Estimates from a network trained on simulations for known or invented materials (not calculations).

C22H28Br2N4O2PtSe2 (P-1)
functional: ML-DFT-HSE06
predicted band gap: 3.13 eV

Pb3YF9 (C2/m)
functional: ML-DFT-HSE06
predicted band gap: 5.83 eV

Zr6Hf6Sr2CaNa18N24 (C2/m, #12)
functional: ML-DFT-HSE06
predicted band gap: 1.97 eV

Hg3SbO4Br (P213, #198)
functional: ML-DFT-HSE06
predicted band gap: 2.99 eV

IrCoSb6 (Pmmn, #59)
functional: ML-DFT-HSE06
predicted band gap: 0.07 eV

Ca2AmTaO6 (R-3)
functional: ML-DFT-HSE06
predicted band gap: 2.97 eV

NbNa3O4 (P212121, #19)
functional: ML-GW (G₀W₀@r²SCAN)
predicted band gap: 7.00 eV

Cs2WI2Br4 (I4/mmm)
functional: ML-DFT-HSE06
predicted band gap: 1.30 eV

SrGa2Br8 (I422)
functional: ML-DFT-HSE06
predicted band gap: 4.46 eV

Sr2Ag7Ga (P-4m2)
functional: ML-DFT-HSE06
predicted band gap: 0.00 eV

MoZn2ScAsO9 (Pn-3, #201)
functional: ML-DFT-HSE06
predicted band gap: 3.77 eV

Li2ScYSe4 (P2/m)
functional: ML-DFT-HSE06
predicted band gap: 2.02 eV

TeNbS2 (Pnnm, #58)
functional: ML-DFT-HSE06
predicted band gap: 0.00 eV

BaSrTa4Ni2O14 (Immm)
functional: ML-DFT-HSE06
predicted band gap: 3.80 eV

CdZn2Ca6Br18 (Pnn2, #34)
functional: ML-DFT-HSE06
predicted band gap: 4.53 eV

Hf4Sc2O11 (P-62m, #189)
functional: ML-GW (G₀W₀@r²SCAN)
predicted band gap: 5.01 eV

Mn3VS8 (P63mc)
functional: ML-DFT-HSE06
predicted band gap: 0.00 eV

Cs3Sr7H7Au2Br8 (Pnma, #62)
functional: ML-DFT-HSE06
predicted band gap: 2.92 eV

KLiWO4·H2O (Pbca, #61)
functional: ML-DFT-HSE06
predicted band gap: 6.80 eV

Mg3MnB8F32 (P2/m, #10)
functional: ML-DFT-HSE06
predicted band gap: 7.30 eV

Ni2Ba2O5 (R-3, #148)
functional: ML-GW (G₀W₀@r²SCAN)
predicted band gap: 1.86 eV

InCo4BaO7 (P1, #1)
functional: ML-DFT-HSE06
predicted band gap: 1.83 eV

Ba4LiB3N6 (Pm, #6)
functional: ML-DFT-HSE06
predicted band gap: 3.11 eV

HfBa3Se5 (C2/m, #12)
functional: ML-DD-r²SCANH with spin-orbit coupling
predicted band gap: 2.10 eV

TaCsSi3O9 (P-6c2, #188)
functional: ML-DFT-HSE06
predicted band gap: 6.02 eV

Mg3Be3Zn2Te9Rh (P-1, #2)
functional: ML-DD-RSH-CAM with spin-orbit coupling
predicted band gap: 1.49 eV

GaPbSbO4 (P42/m, #84)
functional: ML-DFT-HSE06
predicted band gap: 2.96 eV

Zn3CoO4 (C2/c)
functional: ML-DFT-HSE06
predicted band gap: 2.15 eV

K4AuI3 (Cmmm)
functional: ML-DFT-HSE06
predicted band gap: 4.07 eV

Ti2ON2 (Ibca, #73)
functional: ML-DD-r²SCANH with spin-orbit coupling
predicted band gap: 1.67 eV

ScCoBO4 (Imma, #74)
functional: ML-DFT-HSE06
predicted band gap: 4.02 eV

RhBiS (P213, #198)
functional: ML-G0W0 with spin-orbit coupling
predicted band gap: 0.66 eV